Compound & Space group & Method & m$_e$* [mₑ] \\
\hline
ordered K$_{0.5}$Na$_{0.5}$MgHF$_2$ & Cmmm, No. 65 & ML-r2SCAN+rVV10 & 0.8 \\
Cs2RbOs3Cl18 & I41md & ML-r2SCAN+rVV10 & 13 \\
yttrium zinc tin oxide Y$_2$ZnSnO$_6$ & P2$_1$/c, No. 14 & ML-r2SCAN & 0.5 \\
C$_{12}$H$_{15}$AsBi$_2$ & P2$_1$/m, No. 11 & ML-r2SCAN+rVV10 & 1.2 \\
LiN$_4$H$_{12}$Al & Pca2$_1$, No. 29 & ML-r2SCAN+rVV10 & 0.8 \\
samarium tungsten oxide Sm$_2$W$_4$O$_{15}$ & Cccm, No. 66 & ML-r2SCAN & 2.1 \\
C8H18BBr2NO2 & P-1 & ML-r2SCAN+rVV10 & 4 \\
silver gold tantalum sulfide Ag$_2$AuTaS$_4$ & Pmn2$_1$, No. 31 & ML-r2SCAN+rVV10 & 0.7 \\
lithium lanthanum iron fluoride Li$_6$LaFeF$_{12}$ & P3m1, No. 156 & ML-r2SCAN+U & 48 \\
SrPF7 & P21/c & ML-r2SCAN & 0.7 \\
K$_2$TiBr$_6$O$_{18}$ & P2$_1$, No. 4 & ML-r2SCAN & 9 \\
Ra$_3$Ge$_2$Si$_2$Se & I4cm, No. 108 & ML-r2SCAN+rVV10 & 0.7 \\
La4Zr3GeO14 & P-1 & ML-r2SCAN & 1.9 \\
Li2BeCl4 & P-42c & ML-r2SCAN & 0.5 \\
Tl2Mg2US6 & No. 12 & ML-r2SCAN+rVV10 & 12 \\
titanium vanadium oxide TiV$_2$O$_7$ & P$\bar{1}$, No. 2 & ML-r2SCAN+U & 1.5 \\
cesium tungsten chloride CsW$_3$Cl$_9$ & P$\bar{3}$, No. 147 & ML-r2SCAN+U+rVV10 & 22 \\
C$_{12}$H$_{17}$N$_3$O$_2$Se & Pc, No. 7 & ML-r2SCAN+rVV10 & 6 \\
scandium molybdenum nitride ScMo$_2$N$_3$ & P3$_1$, No. 144 & ML-r2SCAN & 1.3 \\
Sr5Co4MnO14 & P321 & ML-r2SCAN+U & 13 \\
HNiRuF$_6$ & P$\bar{3}$1c, No. 163 & ML-r2SCAN+U & 30 \\
Sr2NbWN5 & Cmc21 & ML-r2SCAN & 1.4 \\
Al2Si2O5(OH)4 & P1 & ML-r2SCAN & 0.5 \\
GaZn$_2$SbO$_6$ & R3, No. 146 & ML-r2SCAN & 0.25 \\
lanthanum vanadium oxide LaV$_3$O$_9$ & C2, No. 5 & ML-r2SCAN & 5 \\
calcium rhodium niobium oxide Ca$_4$RhNbO$_8$ & Cmmm, No. 65 & ML-r2SCAN & 0.8 \\
ordered Sb$_2$Te$_{1.5}$S$_{1.5}$ & Pban, No. 50 & ML-r2SCAN+rVV10 & 0.3 \\
lanthanum yttrium erbium sulfide LaY$_2$Er$_9$S$_{18}$ & C2, No. 5 & ML-r2SCAN & 0.7 \\
nickel oxide Ni$_6$O$_7$ & P$\bar{1}$, No. 2 & ML-r2SCAN+U & 2.2 \\
KTl2PbCl5 & Cmc21 & ML-r2SCAN+rVV10 & 0.7 \\
SrUMnCl8 & P21/c & ML-r2SCAN+U & 21 \\
sodium copper iron oxide Na$_3$CuFe$_2$O$_6$ & C2/m, No. 12 & ML-r2SCAN+U & 5 \\